Hg0.1875Cd0.6875Mg0.125Se/Al0.375Ga0.625As0.1875Sb0.8125 on InAs(110) | ML-HSE06 with spin–orbit coupling | predicted band gap of Al0.375Ga0.625As0.1875Sb0.8125: 0.92 eV
junction between In0.125Ga0.875As0.6875P0.3125 and GaAsSb (Sb content 43.75%), strained to In0.5Ga0.5P (001) | ML-HSE06 with spin–orbit coupling | predicted band gap of GaAs0.5625Sb0.4375: 0.86 eV
junction between AlGaAs (Al content 43.75%) and ZnSSe (Se content 81.25%), strained to GaAs (110) | ML-HSE06 with spin–orbit coupling | predicted band gap of ZnS0.1875Se0.8125: 2.36 eV
junction between GaSb and InAlSb (In content 75%), strained to InAs (110) | ML-HSE06 with spin–orbit coupling | predicted band gap of In0.75Al0.25Sb: 0.508 eV